Machine-learning estimates, not calculations

| compound | theory | remark | work of separation [J/m²] |
|---|---|---|---|
| Al(111) on IrSi(011) (MnP structure) | ML-r²SCAN+rVV10 | this method has passed no lab check, and failed one on pairs that react | 2.6 |
| film of Cu$_2$CdGeTe$_4$(110) on Xe(100) | ML-r²SCAN+rVV10 | - | 0.1 |
| film of YbIn(100) on ZrSi$_2$(010) | ML-r²SCAN+rVV10 | - | 3.1 |
| film of Ni$_3$Sn$_4$(100) on MgS(100) | ML-r²SCAN+rVV10 | this method failed a lab check: work of separation | 1.1 |